Estimates, from a fitted model

Table. ML-estimated coefficient of linear thermal expansion [10⁻⁶/K].
Li2Sb2Se3O9F2: 19.1
Nb1.42Fe1.58: 9.2
Fe1.95Mn0.05N0.721C0.159 [P-31m]: 17.3
Al0.04Si0.96Te1.984H0.019: 15.3
Al1 Sn4: 19.1
Mg1 O4 Te1: 6.7
Ge1 I1 O1: 19.0
La4Zn2.85Pt0.15O9.78: 10.4
S8 Sr1 V6: 13.4
GeCl2 [P21/c]: 28.3
Ta2NbC2: 6.2
Ge2 K1 P3: 16.5
Ba3 Cr1 O6: 16.9
O4 Re1: 35.5
I2 O7 Pd1: 23.5
Fe1 O1 S1: 10.6
Cu3 Sb28: 14.7
Ge0.93Sn0.07O2: 6.4
FeIS: 20.8
C1 Ho2 Se1: 10.1
H4 Ru3 S8: 12.9